Values estimated by a neural network for materials that may not exist.

Task: estimate the ML-r²SCAN+rVV10 with HSE06 band edges result for the Co (10$\bar{1}$0)–single-layer WSSe (Se side down) interface (remark: this method failed a lab check).
Answer: barrier height Φ$_{Bn}$ 0.85 eV

Q: What does ML-r²SCAN+rVV10 with HSE06 band edges give for the Ru (10$\bar{1}$0)–single-layer PtSe$_{2}$ interface (remark: this method failed a lab check)?
A: The barrier height Φ$_{Bn}$ is 1.32 eV.

Q: What does ML-r²SCAN+rVV10 with HSE06 band edges give for the Nb$_{2}$CS$_{2}$–single-layer MoSi$_{2}$N$_{4}$ interface (remark: this method failed a lab check)?
A: The barrier height Φ$_{Bn}$ is 1.90 eV.

Q: What does ML-r²SCAN+rVV10 with HSE06 band edges give for the CoSi$_{2}$ (110)–single-layer PtTe$_{2}$ interface (remark: this method failed a lab check)?
A: The barrier height Φ$_{Bn}$ is 0.89 eV.

Q: What does ML-r²SCAN+rVV10 with HSE06 band edges give for the Zr (0001)–single-layer phosphorene interface (remark: this method failed a lab check)?
A: The barrier height Φ$_{Bn}$ is 0.80 eV.

Q: What does ML-r²SCAN+rVV10 with HSE06 band edges give for monolayer phosphorene on graphite (remark: this method failed a lab check)?
A: The barrier height Φ$_{Bn}$ is 0.74 eV.

Q: What does ML-r²SCAN+rVV10 with HSE06 band edges give for the RhTe$_{2}$–single-layer MoSe$_{2}$ interface (remark: this method failed a lab check)?
A: The barrier height Φ$_{Bn}$ is 0.99 eV.

Q: What does ML-r²SCAN+rVV10 with HSE06 band edges give for monolayer MoSi2N4 on Ag(100) (remark: this method failed a lab check)?
A: The barrier height Φ$_{Bn}$ is 0.09 eV.

Task: estimate the ML-r²SCAN+rVV10 with HSE06 band edges result for the IrTe$_{2}$–single-layer PtSe$_{2}$ interface (remark: this method failed a lab check).
Answer: barrier height Φ$_{Bn}$ 0.81 eV

Q: What does ML-r²SCAN+rVV10 with HSE06 band edges give for the PdTe$_{2}$–single-layer PbI$_{2}$ interface (remark: this method failed a lab check)?
A: The barrier height Φ$_{Bn}$ is 0.51 eV.

Task: estimate the ML-r²SCAN+rVV10 with HSE06 band edges result for monolayer GaTe on TaN(100) (remark: this method failed a lab check).
Answer: barrier height Φ$_{Bn}$ 0.47 eV

Q: What does ML-r²SCAN+rVV10 with HSE06 band edges give for the Ti$_{2}$CCl$_{2}$–single-layer WSSe (S side down) interface (remark: this method failed a lab check)?
A: The barrier height Φ$_{Bn}$ is 0.72 eV.

Q: What does ML-r²SCAN+rVV10 with HSE06 band edges give for monolayer BiOI on PdBi2 (remark: this method failed a lab check)?
A: The barrier height Φ$_{Bn}$ is -0.48 eV.

Task: estimate the ML-r²SCAN+rVV10 with HSE06 band edges result for the ZrSiS–single-layer HfSe$_{2}$ interface (remark: this method failed a lab check).
Answer: barrier height Φ$_{Bn}$ 0.28 eV

Q: What does ML-r²SCAN+rVV10 with HSE06 band edges give for the Rh (111)–single-layer WSSe (S side down) interface (remark: this method failed a lab check)?
A: The barrier height Φ$_{Bn}$ is 0.80 eV.

Q: What does ML-r²SCAN+rVV10 with HSE06 band edges give for monolayer HfS2 on NiAl(110) (remark: this method failed a lab check)?
A: The barrier height Φ$_{Bn}$ is 0.31 eV.

Task: estimate the ML-r²SCAN+rVV10 with HSE06 band edges result for the Sb (01$\bar{1}$2)–single-layer SnSe interface (remark: this method failed a lab check).
Answer: barrier height Φ$_{Bn}$ 0.85 eV

Task: estimate the ML-r²SCAN+rVV10 with HSE06 band edges result for the Cu (110)–single-layer antimonene interface (remark: this method failed a lab check).
Answer: barrier height Φ$_{Bn}$ 0.67 eV

Q: What does ML-r²SCAN+rVV10 with HSE06 band edges give for the Os (10$\bar{1}$0)–single-layer InSe interface (remark: this method failed a lab check)?
A: The barrier height Φ$_{Bn}$ is 1.02 eV.

Task: estimate the ML-r²SCAN+rVV10 with HSE06 band edges result for the Hf (0001)–single-layer PbI$_{2}$ interface (remark: this method failed a lab check).
Answer: barrier height Φ$_{Bn}$ 1.18 eV

Task: estimate the ML-r²SCAN+rVV10 with HSE06 band edges result for the NiAl (110)–single-layer arsenene interface (remark: this method failed a lab check).
Answer: barrier height Φ$_{Bn}$ 0.66 eV

Q: What does ML-r²SCAN+rVV10 with HSE06 band edges give for the Mg (0001)–single-layer MoSSe (S side down) interface (remark: this method failed a lab check)?
A: The barrier height Φ$_{Bn}$ is 0.30 eV.

Q: What does ML-r²SCAN+rVV10 with HSE06 band edges give for the TaSe$_{2}$–single-layer GaS interface (remark: this method failed a lab check)?
A: The barrier height Φ$_{Bn}$ is 1.95 eV.

Task: estimate the ML-r²SCAN+rVV10 with HSE06 band edges result for the TiTe$_{2}$–single-layer GaSe interface (remark: this method failed a lab check).
Answer: barrier height Φ$_{Bn}$ 1.58 eV